Surrogate-model predictions

Y3Ge4(001) (Cmcm) on a Pt2Ge3(100) (Pnma) substrate; ML-estimated r2SCAN+rVV10; work of separation per unit area: 2.5 J/m^2
CaWO4(001) (I41/a) on a Zr3GeO8(001) (I-42m) substrate; ML-estimated r2SCAN+rVV10; work of separation per unit area: 2.2 J/m^2
Cr2AlC(0001) (P63/mmc) on a ZrSe2(0001) (P-3m1) substrate; ML-estimated r2SCAN+rVV10 (remark: this method failed a lab check: work of separation); work of separation per unit area: 1.9 J/m^2
AuSn(10-11) (P63/mmc) on a Ti3O(0001) (P-31c) substrate; ML-estimated r2SCAN+rVV10; work of separation per unit area: 3.2 J/m^2